Estimates, from a fitted model

Each compound, then its ML-estimated highest zone-centre phonon frequency [cm-1]
GaCoC₂N₃Cl₅ | 1709
Tm₂Fe₄B₄S₁₃ | 815
NaSeON | 1294
C₆Br₄S₂ | 1483
RbPrCl₄ | 237
FeH₂SeO₅ | 2274
ZrRu₂In₂ (I4/mmm) | 258
Sc₂Ag₄Te₃Se₂ | 236
H₄Hg₄IN | 1722
Na₃PSe₃ | 380
CBr | 1342
Ca0.99TiCd0.01O3 | 784
Dy₄TeO₈ | 725
Ga₄Ge₆Ho₃ | 242
Sr₃GaHO₄ | 1522
Cs₂RhC₂ | 1856
K2AgGa0.99Cr0.01F6 | 563
K2CH20O13 | 3492
Cs₀.₃Na₀.₇MnAs | 267
K₂TeI₀.₂₄Br₅.₇₆ | 212
LaAlO₀.₉Se₂.₁ (Pnma) | 606
La₂Ir₂S₇ | 384
Cs2NaSmF6 | 446
Li₃BiS₃ | 414